Output of a DFT surrogate for possibly hypothetical materials (not calculations).

Formula & Symmetry & Case & Functional & Remark & Transition level below conduction band (0/-1) [eV] \\
\hline
iron diselenide & Pnnm & substitutional Ir on the Se site & ML-hybrid DFT (HSE06) & further charges may be stable & 0.72 \\
Hf1 K2 O7 Si2 & P-1 & Hf-on-Si antisite & ML-r²SCAN with HSE06 band edges & further charges may be stable & 0.16 \\
aluminum(II) oxide & R3m & vacant O site & ML-DD-RSH-CAM & further charges may be stable & 0.48 \\
Be1 Cu2 S4 Si1 & I-42m & substitutional B on the Si site & ML-r²SCAN with HSE06 band edges & further charges may be stable & 2.35 \\
CrSiO3 & C2/c & Cr on Si's site & ML-hybrid DFT (HSE06) & further charges may be stable & 2.04 \\
Sr3Mg2Cu2As4 & P-3m1 & Ge on As's site & ML-r²SCAN with HSE06 band edges & further charges may be stable & 0.96 \\
O8 P2 W1 & C2/m & substitutional Gd on the W site & ML-r²SCAN+rVV10 with HSE06 band edges & further charges may be stable; 4f levels left out & 2.04 \\
Cd1 Cu2 Ge1 O3 S1 & Cm & vacant Cd site & ML-DD-RSH-CAM & further charges may be stable & 1.42 \\
Mn2 Na5 Nb3 O13 & P6$_{3}$mc & substitutional Ti on the Nb site & ML-r²SCAN with HSE06 band edges & further charges may be stable & 1.82 \\
Cu1 Se7 Si1 Tb3 & P6$_{3}$ & substitutional Al on the Si site & ML-r²SCAN with HSE06 band edges & further charges may be stable; 4f levels left out & 2.26 \\
Ag1 Li3 O4 Si1 & I4$_{1}$/a & native O interstitial & ML-r²SCAN with HSE06 band edges & further charges may be stable & 1.89 \\
Al1 Ga3 P4 & P-43m & substitutional Mg on the Al site & ML-r²SCAN with HSE06 band edges & further charges may be stable & 2.22 \\